# Output of a DFT surrogate for materials that may not exist (not calculations)

ML-r²SCAN+U and HSE06 run on MnMgF6 (R-3) finished: maximum polar LO phonon wavenumber = 736 cm⁻¹
ML-r²SCAN run on Fe2Y3Nd9O24 (P4mm) finished: isochoric specific heat capacity (298 K) = 0.385 kJ/(kg K)
ML-r²SCAN + spin-orbit coupling run on TiSr4N4 (P-1) finished: conduction-band spin-splitting constant α = 0.0000 eV Å
ML-r²SCAN shifted to the HSE06 gap + spin-orbit coupling run on HgSrRbBr5 (C2/c) finished: refractive index nc at 589 nm = 1.85
ML-HSE06+D3 run on CdZn2Be2S5 (P21) finished: calculated density = 3.94 g/cc
ML-r²SCAN run on Rh3Mg4As (Cm) (remark: probably metallic, and in good metals electrons carry most of the heat) finished: theoretical minimum κL = 0.86 W/mK
ML-r²SCAN run on Sn2NiO5 (P63/mmc) finished: tensile modulus = 152 GPa
ML-r²SCAN+rVV10 run on KRbTe2 (Pbam) finished: splitting of the top two valence bands = 0.006 eV